Formula & Symmetry & Method & Atomization energy per atom with SOC [eV/atom] \\
\hline
CaPd2Ga2 & P4/nmm & ML-r2SCAN & 4.0 \\
AlMo2Zr & #40 & ML-r2SCAN & 5.4 \\
Au4MgBa2Ge3 & #115 & ML-r2SCAN & 3.8 \\
Zn3Pt3TiHf2 & #63 & ML-r2SCAN & 4.9 \\
ordered Mg2Sn0.5Si0.5 & #166 & ML-r2SCAN & 2.6 \\
GaPt2LaGe & #129 & ML-r2SCAN & 5.2 \\
LaZn4Ag & #12 & ML-r2SCAN & 2.4 \\
Ba6Ag3Sb4O20 & Imm2 & ML-r2SCAN & 4.6 \\
Ti5Nb4Ir & P4/mmm & ML-r2SCAN & 5.7 \\
ThNb2MnC2 & P1 & ML-r2SCAN & 6.5 \\
VCo5 & Cmmm & ML-r2SCAN & 4.6 \\
SnGa2As3 & #131 & ML-r2SCAN+rVV10 & 3.2 \\
In3LaB4O12 & #155 & ML-r2SCAN & 6.0 \\
SnHfCuO6 & #15 & ML-r2SCAN & 5.2 \\
Pt2Ir3Fe4 & #5 & ML-r2SCAN & 5.5 \\
IrNaSbO6 & #15 & ML-r2SCAN & 4.3 \\